Estimated by a model fitted to DFT

Interstitial Hf diffusion in zirconia [P42/nmc] (tetragonal, q=+4) was studied in ML-DFT-r2SCAN, where its migration barrier equals 2.6 eV.
Within ML-estimated DFT-HSE06, the Y–Mn complex (Y_Al–Mn_Al) in 2H-aluminum nitride is found to have a binding energy (positive if they attract) (Fermi level at the valence band's top) of 0.05 eV.
Within estimated DFT-HSE06, the Be–Ta complex (Be_i–Ta_W) in 2H-tungsten disulfide [P63/mmc] is found to have a binding energy (positive if they attract) (between neutral defects) of 1.62 eV.
The Pd–P complex (Pd_Si–P_Si) in c-silicon was studied in surrogate DFT-HSE06 (remark: shallow levels aren't counted), where its transition level above valence band (+1/0) equals 0.55 eV.
A vacancy of O next to interstitial Cu in monoclinic HfO2 [P21/c] was studied in ML-DFT-HSE06, where its binding energy (positive if they attract) (Fermi level at the host's own trapped hole's level) equals -1.09 eV.
Within estimated DFT-r2SCAN, Sb migration by the interstitial mechanism in GeO2 [P42/mnm] (rutile, charge +1) is found to have a migration barrier of 0.99 eV.
Within ML-DFT-HSE06, the Sn–Lu complex (Sn_Al–Lu_Al) in corundum (alumina) is found to have a binding energy (positive if they attract) (Lu_Al(0) + Sn_Al(-1) → Lu_Al–Sn_Al(-1)) of 0.34 eV.
Migration of the Zr_Si–V_Si pair in titanium disilicide [Fddd] (C54) was studied in ML-predicted DFT-r2SCAN, where its migration barrier equals 1.53 eV.